Task: estimate the ML-r2SCAN with HSE06 band edges result for the ZrVSi–CdSe(0001) interface (remark: this method failed a lab check).
Answer: Φ<sub>Bn</sub> -0.6 eV

Q: What does ML-r2SCAN give for Mg<sub>2</sub>Rh<sub>3</sub>Ga intermetallic in Cmcm?
A: The incompressibility is 142 GPa.